Surrogate-model predictions

According to surrogate r2SCAN+rVV10, a film of tetragonal Pd4Se(001) on tetragonal Ba2ZnN2(001) (remark: this method failed a lab check: work of separation) has an interfacial work of separation of 1.79 J/m².

At the surrogate r2SCAN+rVV10 level, a film of orthorhombic BeSiN2(010) on monoclinic ScTaO4(010) shows an interfacial work of separation of 2.58 J/m².